ML-r2SCAN with HSE06 band edges gives Se-site N in Ga5P3Se3 (Pmm2) (in the growth that favours it most) (remark: further charges may be stable) a formation energy (E_F = E_g/2) of 1.66 eV. ML-r2SCAN predicts that Y3La3As3S14 (P3) has a formation enthalpy of -1.66 eV per atom. ML-r2SCAN gives the ZrNi/BP(110) metal-semiconductor junction an interfacial energy γ of 0.48 J m-2. ML-RPBE gives the Pd3RhZr8 (101) surface (P4/mmm) a RPBE adsorption energy of Cl of -2.53 eV. ML-r2SCAN+rVV10 predicts that monolayer ZrNCl contacted by ZrTe2 has a W_ad (unrelaxed) of 0.21 J m-2. ML-r2SCAN predicts that NbHf2B2 (P4/mbm) has a predicted bandgap energy of 0.00 eV. ML-r2SCAN gives ZnLiK2F5 (P-1) (remark: without LO-TO splitting) a highest-frequency Γ mode without LO–TO splitting of 540 1/cm. ML-r2SCAN+U predicts that CrSrF5 (P212121) (remark: without LO-TO splitting) has a highest-frequency Γ mode without LO–TO splitting of 635 1/cm. ML-r2SCAN predicts that an isolated Nb solute atom in zirconium (P6/mmm) has a heat of solution with respect to the pure elemental solute of 0.63 eV. ML-r2SCAN gives Ag10YCa (Pmmm) a B_0 of 80 GPa. ML-HSE06 gives Ca-site Li in AgCaSeF (P4/nmm) (remark: further charges may be stable) an acceptor ionization energy (0/−1) of 0.03 eV. ML-r2SCAN+rVV10 gives zircon-type ZrSiO4(101) with a Rh(001) overlayer (remark: this method failed a lab check) a W_sep of 1.73 J m-2. ML-r2SCAN+rVV10 with HSE06 band edges predicts that Fm-3m Au(100) on P-3m1 CaZn2As2(0001), fit 2 (remark: this method failed a lab check) has an n-type Schottky barrier height of 0.97 eV. ML-RPBE predicts that the TlLa3 (111) surface (Pm-3m) has a RPBE adsorption energy of H of -0.72 eV. ML-r2SCAN gives Al4Cu3Mn (P4/mmm) a plasma frequency ω_p of 5.19 eV. ML-r2SCAN predicts that SnAlPtTa (Pmmm) has an elastic shear modulus of 59 GPa. ML-r2SCAN predicts that the Bi2PdZr3 (011) surface (Immm) has a surface energy γ of 1.00 J m-2. ML-r2SCAN+rVV10 predicts that a dilute Al solute in P (Cmce) has a heat of solution with respect to the pure elemental solute of 0.40 eV. ML-r2SCAN predicts that CoMg7 (Fm-3m) has an elastic shear modulus of 24.7 GPa. ML-r2SCAN+rVV10 predicts that the US2Cl6 (111) surface (P-1) has a surface energy γ of 0.16 J m-2. ML-r2SCAN with HSE06 band edges gives the TaNi2/Si(100) metal-semiconductor junction, with O segregation (remark: this method failed a lab check) an n-type Schottky barrier height of 0.53 eV. ML-r2SCAN predicts that KCs4F5 (I4/m) has a m_e* of 0.46 m₀. ML-r2SCAN+rVV10 predicts that silicon-phosphorus-selenium glass (30 at.% Si, 8 at.% P and 62 at.% Se) (remark: a learned potential made the glass) has a tensile modulus of 14.1 GPa. ML-r2SCAN gives Sn16NiCa47O16 (Fmm2) a B_0 of 55 GPa. ML-HSE06, on the structure from r2SCAN+U gives Be11CrO12 (P42/mmc) an electronic contribution to the dielectric constant of 3.11. an ML model of a dielectric-dependent hybrid + SOC predicts that KTa0.25Nb0.75O3/CaSnO3 on SrHf0.25Ti0.75O3(001) (remark: this method failed a lab check) has a valence band offset (KTa0.25Nb0.75O3 relative to CaSnO3) of 0.75 eV. ML-HSE06 gives the strontium selenate (010) surface (Cmce) (from the bulk band edges) an ionization potential (IP) of 8.88 eV. ML-HSE06 with spin-orbit coupling predicts that Ca2AgGaSe4 (I-42m) has a predicted bandgap energy of 2.46 eV. ML-r2SCAN gives GeSiSe4 (P2221) a clamped-ion permittivity ε_∞ computed with the r2SCAN functional of 6.20. ML-r2SCAN gives Sc2Hf2La (Cmcm) a formation enthalpy of 0.09 eV per atom. ML-r2SCAN+rVV10 with HSE06 band edges predicts that Si(100) [Fd-3m] grown on B(10-11) [R-3m] has a valence band offset (Si relative to B) of -0.17 eV. ML-r2SCAN gives the ZrZnSb2 (01-13) surface (P-3m1) a surface energy γ of 0.55 J m-2.